Ti$_2$Zn$_7$GeIr$_6$Pb$_4$ (Cm) was studied in ML-r²SCAN, where its 450 nm reflectance equals 52 %.
Within ML-r²SCAN+SOC, Y$_3$Ag$_3$ZrSe$_8$ (R$\bar{3}$m) is found to have a r2SCAN band gap with spin-orbit coupling of 1.3 eV.
Within ML-r²SCAN, Ca$_2$Cr$_6$Co (C2) is found to have a highest spin moment in any atom-centred sphere of 2.9 μ_B.
Zn$_3$InAlN$_4$ (P6$_3$mc) was studied in ML-r²SCAN, where its density equals 6.0 g/cc.
Sc$_2$VCo$_2$ (Immm) was studied in ML-r²SCAN, where its DOS(E$_F$) equals 0.71 per eV per atom.
Au2ZrTiO5 (R-3m) was studied in ML-r²SCAN+U, where its Young's modulus equals 102 GPa.
Within ML-r²SCAN+rVV10, La$_8$Fe$_3$Te$_4$S (R$\bar{3}$m) is found to have a solar absorptance α$_s$ (opaque) of 60 %.
Within ML-r²SCAN, RbOH (Cmc2$_1$) is found to have a largest phonon band gap of 2477 cm⁻¹.